According to ML-r2SCAN+rVV10, double-layer Ni2BiTe2 (remark: this method failed a lab check) has a reversible work of separation per unit interface area of 0.443 J m-2.
According to ML-r2SCAN+rVV10, NaLiHfTe2S (P21/m) has a predicted E_g of 0.56 eV.
According to ML-DFT (r2SCAN), the (101) surface of MnPd3 (I4/mmm) has a workfunction of 4.47 eV.
At the ML-r2SCAN+rVV10 with HSE06 band edges level, monolayer ZrS3 on Al(100) (remark: this method failed a lab check) shows an electron Schottky barrier of 0.11 eV.
At the ML-DFT (r2SCAN) level, a (0001) slab of SrZr4(VO4)6 (R-3) (from the bulk band edges) shows an IP of 7.95 eV.
According to ML-HSE06+SOC, the AlGaAs (Al fraction 0.25)–Al0.75Ga0.25As0.8125P0.1875 heterointerface on a (001) GaAs substrate (remark: this method failed a lab check) has a VBO (Al0.25Ga0.75As − Al0.75Ga0.25As0.8125P0.1875) of 0.36 eV.
According to ML-DFT (PBEsol), SrLaCo2Te6 (P4/mmm) has a resistivity ρ at 300 K of 42.1 μΩ-cm.
According to ML-r2SCAN+rVV10 with HSE06 band edges, the Ni3Se2(10-11) (R32)/AgAlSe2(110) (I-42d) interface (remark: this method failed a lab check) has an electron Schottky barrier of 0.96 eV.